amorphous Mg0.6Sc0.4Se1.2 on monolayer MoTe2 by ML-r2SCAN with hybrid band edges (remark: a learned potential made the glass; this method failed a lab check) -> CBM of Mg0.6Sc0.4Se1.2 relative to MoTe2 1.47 eV
InP with an a-Mg0.6Zr0.4O1.4 overlayer by ML-r2SCAN with hybrid band edges (remark: a learned potential made the glass; this method failed a lab check) -> CBM of Mg0.6Zr0.4O1.4 relative to InP 2.46 eV
Ge with an a-Al0.9Gd0.1O1.5 overlayer by ML-r2SCAN with hybrid band edges (remark: a learned potential made the glass; this method failed a lab check) -> CBM of Al0.9Gd0.1O1.5 relative to Ge 2.89 eV
GaN with an a-Ca2Nb2O7 overlayer by ML-r2SCAN with hybrid band edges (remark: a learned potential made the glass; this method failed a lab check) -> CBM of Ca2Nb2O7 relative to GaN 1.39 eV
GaN with an a-B0.7P0.3O1.8 overlayer by ML-r2SCAN with hybrid band edges (remark: a learned potential made the glass; this method failed a lab check) -> CBM of B0.7P0.3O1.8 relative to GaN 4.80 eV
AlGaAs2 with an a-Al0.9Nb0.1O1.6 overlayer by ML-r2SCAN with hybrid band edges (remark: a learned potential made the glass; this method failed a lab check) -> CBM of Al0.9Nb0.1O1.6 relative to AlGaAs2 1.06 eV
4H-SiC with an a-Ga0.9Si0.1O1.13N0.28 overlayer by ML-r2SCAN with hybrid band edges (remark: a learned potential made the glass; this method failed a lab check) -> CBM of Ga0.9Si0.1O1.13N0.28 relative to 4H-SiC -0.89 eV
GaN with an a-Cd0.9Al0.1O1.05 overlayer by ML-r2SCAN with hybrid band edges (remark: a learned potential made the glass; this method failed a lab check) -> CBM of Cd0.9Al0.1O1.05 relative to GaN -1.49 eV
4H-SiC with an a-Ga0.9Be0.1O1.45 overlayer by ML-r2SCAN with hybrid band edges (remark: a learned potential made the glass; this method failed a lab check) -> CBM of Ga0.9Be0.1O1.45 relative to 4H-SiC -0.88 eV
4H-SiC with an a-Y0.8Ca0.2O1.4 overlayer by ML-r2SCAN with hybrid band edges (remark: a learned potential made the glass; this method failed a lab check) -> CBM of Y0.8Ca0.2O1.4 relative to 4H-SiC -0.23 eV
4H-SiC with an a-Dy0.7Al0.3O1.5 overlayer by ML-r2SCAN with hybrid band edges (remark: a learned potential made the glass; this method failed a lab check; 4f levels left out) -> CBM of Dy0.7Al0.3O1.5 relative to 4H-SiC 0.36 eV
InP with an a-Tm0.6Lu0.4O1.5 overlayer by ML-r2SCAN with hybrid band edges (remark: a learned potential made the glass; this method failed a lab check; 4f levels left out) -> CBM of Tm0.6Lu0.4O1.5 relative to InP 2.36 eV
monolayer WSe2 with an a-Ho0.7Hf0.3O1.65 overlayer by ML-r2SCAN with hybrid band edges (remark: a learned potential made the glass; this method failed a lab check; 4f levels left out) -> CBM of Ho0.7Hf0.3O1.65 relative to WSe2 2.49 eV
4H-SiC with an a-Ta0.9Si0.1O2.45 overlayer by ML-r2SCAN with hybrid band edges (remark: a learned potential made the glass; this method failed a lab check) -> CBM of Ta0.9Si0.1O2.45 relative to 4H-SiC 0.41 eV
monolayer MoTe2 with an a-SrTiO3 overlayer by ML-r2SCAN with hybrid band edges (remark: a learned potential made the glass; this method failed a lab check) -> CBM of SrTiO3 relative to MoTe2 2.49 eV
4H-SiC with an a-TbLuO3 overlayer by ML-r2SCAN with hybrid band edges (remark: a learned potential made the glass; this method failed a lab check; 4f levels left out) -> CBM of TbLuO3 relative to 4H-SiC -0.14 eV
Si with an a-Ta0.8Si0.2O1.6 overlayer by ML-r2SCAN with hybrid band edges (remark: a learned potential made the glass; this method failed a lab check) -> CBM of Ta0.8Si0.2O1.6 relative to Si 0.81 eV
InP with an a-AlErO3 overlayer by ML-r2SCAN with hybrid band edges (remark: a learned potential made the glass; this method failed a lab check; 4f levels left out) -> CBM of AlErO3 relative to InP 2.70 eV
4H-SiC with an a-ScO1.09N0.27 overlayer by ML-r2SCAN with hybrid band edges (remark: a learned potential made the glass; this method failed a lab check) -> CBM of Sc1O1.09N0.27 relative to 4H-SiC 0.17 eV
amorphous Ti0.6Al0.4O1.31N0.33 on GaSb by ML-r2SCAN with hybrid band edges (remark: a learned potential made the glass; this method failed a lab check) -> CBM of Ti0.6Al0.4O1.31N0.33 relative to GaSb 0.87 eV
InAlAs2 with an a-B0.7Si0.3O1.41N0.16 overlayer by ML-r2SCAN with hybrid band edges (remark: a learned potential made the glass; this method failed a lab check) -> CBM of B0.7Si0.3O1.41N0.16 relative to InAlAs2 3.63 eV
GaN with an a-Zr0.8Sr0.2O1.1As0.47 overlayer by ML-r2SCAN with hybrid band edges (remark: a learned potential made the glass; this method failed a lab check) -> CBM of Zr0.8Sr0.2O1.1As0.47 relative to GaN 1.05 eV
InGaAs2 with an a-Y0.9Hf0.1O1.55 overlayer by ML-r2SCAN with hybrid band edges, after melting in r2SCAN (remark: this method failed a lab check) -> CBM of Y0.9Hf0.1O1.55 relative to InGaAs2 2.60 eV
InAlAs2 with an a-Ti0.7La0.3O1.59N0.18 overlayer by ML-r2SCAN with hybrid band edges (remark: a learned potential made the glass; this method failed a lab check) -> CBM of Ti0.7La0.3O1.59N0.18 relative to InAlAs2 0.76 eV
amorphous Nb0.6Hf0.4O1.4N0.6 on Ge by ML-r2SCAN with hybrid band edges (remark: a learned potential made the glass; this method failed a lab check) -> CBM of Nb0.6Hf0.4O1.4N0.6 relative to Ge 0.85 eV
monolayer MoS2 with an a-Y0.6Zr0.4O1.7 overlayer by ML-r2SCAN with hybrid band edges (remark: a learned potential made the glass; this method failed a lab check) -> CBM of Y0.6Zr0.4O1.7 relative to MoS2 3.10 eV
amorphous Al0.6La0.4O1.5 on InAlAs2 by ML-r2SCAN with hybrid band edges (remark: a learned potential made the glass; this method failed a lab check) -> CBM of Al0.6La0.4O1.5 relative to InAlAs2 2.04 eV
InP with an a-La0.8Al0.2O1.5 overlayer by ML-r2SCAN with hybrid band edges (remark: a learned potential made the glass; this method failed a lab check) -> CBM of La0.8Al0.2O1.5 relative to InP 2.69 eV
monolayer MoS2 with an a-Si0.6Hf0.4O2 overlayer by ML-r2SCAN with hybrid band edges (remark: a learned potential made the glass; this method failed a lab check) -> CBM of Si0.6Hf0.4O2 relative to MoS2 2.66 eV
In2AsP with an a-Ti0.9Mg0.1O1.9 overlayer by ML-r2SCAN with hybrid band edges (remark: a learned potential made the glass; this method failed a lab check) -> CBM of Ti0.9Mg0.1O1.9 relative to In2AsP 1.63 eV
GaN with an a-Al0.9Bi0.1O1.5 overlayer by ML-r2SCAN with hybrid band edges (remark: a learned potential made the glass; this method failed a lab check) -> CBM of Al0.9Bi0.1O1.5 relative to GaN 2.07 eV
GaN with an a-Ca0.5Ta0.5O1.5N0.17 overlayer by ML-r2SCAN with hybrid band edges (remark: a learned potential made the glass; this method failed a lab check) -> CBM of Ca0.5Ta0.5O1.5N0.17 relative to GaN 1.63 eV